According to ML-r²SCAN+rVV10, triclinic Sc(NH3)Cl3(101) surface (P-1, no. 2) has an estimated Eg,surf of 4.16 eV.
According to ML-r2SCAN, the (110) surface of Rh(SO3)F (P-1) has an estimated Eg,surf of 0.98 eV.
At the ML-r2SCAN level, the (11-20) surface of Rb2NiC2 (P-3m1) shows an estimated Eg,surf of 0.58 eV.
According to ML-r2SCAN, the (10-12) surface of BaO2 (P3m1) has an estimated Eg,surf of 2.68 eV.